a-Zn₃₇.₇Ge₄W₃.₁O₅₅.₂
functional: ML-r2SCAN+rVV10
remark: a learned potential made the glass
modulus of elasticity: 84 GPa

MgAl₂O₄(110)/hexagonal MoTe₂(0001) stack
functional: ML-r2SCAN+rVV10
remark: this method failed a lab check
work per unit area to separate the interface into two free surfaces: 0.36 J m⁻²